Crystal  Space group  Case  Theory  Remark  Result
Mn  I-43m  dilute Sb solute  ML-DFT-r2SCAN  -  heat of solution from its element -0.29 eV
CdSiAs2  P2_1/c  Pm-for-Cd substitution (PmCd), in the growth limit that most favours this defect  ML-r2SCAN+rVV10 with HSE06 band edges  further charges may be stable  formation energy with Fermi level in mid gap 1.82 eV
Hf2Ga contact to AlN (000-1)  -  -  ML-DFT-r2SCAN  -  interface energy 1.47 J/m²
Pt7Rh3  C2/m  -  ML-DFT-r2SCAN  -  energy of formation -0.02 eV/atom
AlGaP (25% Al)/HgMgS (18.75% Hg) interface, strained to GaAs0.5625P0.4375 (001)  -  -  ML-HSE06 + SOC  this method failed a lab check  electron barrier from the first layer into the second -0.27 eV
non-crystalline Hf23.6Lu8.5Al3.2O64.7  -  -  ML-r2SCAN+rVV10  a learned potential made the glass  formation energy -3.71 eV/atom
Nb7Ta45  C2/m  Ta and Nb on each other's sites, charge: 0  ML-DFT-r2SCAN  -  energy to exchange two nearby atoms -0.05 eV
InGaP (50% In)/SiGe (34.375% Ge) interface, strained to GaAs (001)  -  -  ML-HSE06 + SOC  this method failed a lab check  electron barrier from the first layer into the second -0.51 eV